Values estimated by a neural network for known or invented materials (not first-principles results):

According to ML-r2SCAN+rVV10 with HSE06 band edges, cubic GeTe(110) with a CdSnP<sub>2</sub>(101) overlayer, lattice match 2 has a valence-band edge of the film above that of the substrate of -0.8 eV.
At the ML-r2SCAN+rVV10 with HSE06 band edges level, Sb<sub>2</sub>Se<sub>3</sub>(100) with an AlF<sub>3</sub>(0001) overlayer shows a valence-band edge of the film above that of the substrate of -6.3 eV.